Estimates, from a fitted model

For each compound: ML-estimated formation enthalpy [eV/atom]; ML-estimated Debye temperature [kelvin]; ML-estimated elastic modulus E [GPa]; ML-estimated thermal conductivity k [W/(cm K)]; ML-estimated bulk modulus K [gigapascals]
Zn2TeS is -0.79, 269, 75, 0.052, 67
GaRb2Cl5 is -1.9, 159, 16.1, 0.0081, 13.3
Fe3Ge2 is -0.13, 373, 157, 0.0431, 135
Ru9Ir2 is -0.02, 503, 490, 0.88, 322
Eu2K3Cl7 is -2.5, 203, 28.2, 0.0119, 22.7
FeCo3Ni15Au3 is -0.03, 361, 191, 0.68, 186
ScBr3 is -2.0, 165, 25.9, 0.0170, 15.5
Tl2Se3 is -0.23, 125, 23.7, 0.0054, 22.2
LaDy is -0.05, 154, 46.0, 0.109, 34.8
Li1.53In0.47 is -0.24, 260, 30.4, 0.398, 24.8
Ca2S3O8 (R-3m) is -2.2, 356, 50, 0.0322, 40.8
Mo3AgTlSe4S3 is -0.64, 216, 73, 0.0174, 61
MgSb2S6 is -0.52, 251, 45.9, 0.0191, 31.6
GaSc3S6 (#148) is -1.8, 378, 94, 0.0240, 82
CdCaS2 is -1.6, 311, 80, 0.0240, 65
RbAl is 0.00, 158, 14.5, 0.080, 12.3
LiPrTl3F7 is -2.8, 198, 42.4, 0.0059, 39.0
NCl3 is 0.09, 160, 11.4, 0.0158, 6.8
N0.985Al0.015 is 0.16, 111, 4.49, 0.0169, 3.26
InIO is -1.3, 177, 44.2, 0.0281, 32.6
W3Si is -0.13, 435, 413, 0.350, 303
In31V17 is -0.01, 274, 121, 0.0344, 84
La0.69Y0.31H3 is -0.61, 421, 108, 0.0340, 70
Gd5Co4 is -0.18, 196, 59, 0.052, 55
AgKS is -0.79, 224, 41.0, 0.0107, 32.6
SbS2 (#12) is -0.26, 217, 42.8, 0.0200, 30.5
MnCo7S8 is -0.56, 373, 122, 0.0402, 95
PdInSc is -0.8, 254, 99, 0.157, 105
FeCdBr2Cl3 is -1.0, 167, 25.1, 0.0115, 18.3
Na2CoCl4 is -1.7, 249, 28.9, 0.0130, 23.5
SnSc is -0.75, 308, 106, 0.238, 71
TiLiF4 is -3.5, 474, 84, 0.0262, 59